Machine-learning estimates, not calculations

a Cu$_6$Sn$_5$(001) [C2/c]/Mo$_2$B(101) [I4/mcm] stack was studied in estimated r2SCAN+rVV10, where its work of separation W$_{sep}$ equals 3.5 J/m².
Fd-3m ScNi2(111) on P63/mmc Mo2GaC(0001) was studied in estimated r2SCAN+rVV10, where its work of separation W$_{sep}$ equals 5 J/m².
a Mo(100) [Im$\bar{3}$m]/B(01$\bar{1}$2) [R$\bar{3}$m] stack was studied in estimated r2SCAN+rVV10 (remark: this method failed a lab check: work of separation), where its work of separation W$_{sep}$ equals 4.9 J/m².
a V$_2$C(010) [Pbcn]/NbGe$_2$(0001) [P6$_2$22] stack was studied in estimated r2SCAN+rVV10, where its work of separation W$_{sep}$ equals 4.2 J/m².